## ZnRh3Ta2 (space group Pmm2)
ML-r2SCAN results
plasma frequency: 4.81 eV

## HfAg2BaSe4 (space group I222), vacant selenium site, at the chemical potential limit most favorable to the defect
ML-r2SCAN+rVV10 with HSE06 band edges results
remark: further charges may be stable
formation energy with Fermi level in mid gap: 2.27 eV